# Properties predicted by machine learning for possibly hypothetical materials

We ran ML-r²SCAN on Ba2CePaTi3N5 in #99 and found that its universal anisotropy index (5G_V/GR + KV/KR − 6) is 1.52.